Estimated by a model fitted to DFT

| Crystal | System | Theory | Remark | (+3/+1) level measured from the valence band maximum [eV] |
|---|---|---|---|---|
| zinc-blende ZnSe | nearest-neighbor pair of a H_i interstitial and a tin atom occupying a zinc site | ML-predicted HSE06 | shallow levels aren't counted | 0.6 |